Estimated by a model fitted to DFT

Pnma GeSe (100) deposited on Cmc2₁ Mg₂PN₃ (100) by ML-predicted r²SCAN+rVV10 → work of separation per unit area 0.57 J/m^2
I4/mmm Y₂BiO₂ (103) deposited on P6₃/mmc Er (0001) by ML-predicted r²SCAN+rVV10 → work of separation per unit area 2.04 J/m^2
Fd-3m MgCu2(100) on Pm-3m SrMg(111) by ML-predicted r²SCAN+rVV10 → work of separation per unit area 2.02 J/m^2
Pmn2₁ TaIrTe₄ (001) deposited on P6₃/mmc V₂AlC (0001) by ML-predicted r²SCAN+rVV10 → work of separation per unit area 1.88 J/m^2
P4/nmm Ta₂Se (001) deposited on Fm3̄m Co₂FeAl (111) by ML-predicted r²SCAN+rVV10 → work of separation per unit area 1.76 J/m^2
P3̄m1 Ti₂O (0001) deposited on Pbca ZnSb (010) by ML-predicted r²SCAN+rVV10 (remark: this method failed a lab check: work of separation) → work of separation per unit area 2.55 J/m^2
P-3m1 La2O2S(0001) on Immm Rb2PtS2(013) by ML-predicted r²SCAN+rVV10 → work of separation per unit area 0.7 J/m^2
Pnma PtGe(001) on Fm-3m LiCl(100) by ML-predicted r²SCAN+rVV10 (remark: this method failed a lab check: work of separation) → work of separation per unit area 0.27 J/m^2